Surrogate-model predictions for possibly hypothetical materials (not first-principles results)

Q: What does ML-r2SCAN and r2SCAN+rVV10 give for Sb2Te5 (space group #9)?
A: The electronic permittivity is 18.2.

Q: What does ML-r2SCANh give for MgSeO4 (space group P3m1)?
A: The static dielectric constant is 5.69.